- LiCo2P3O10 in P2_1/m: ML-DFT-HSE06 electronic permittivity 2.83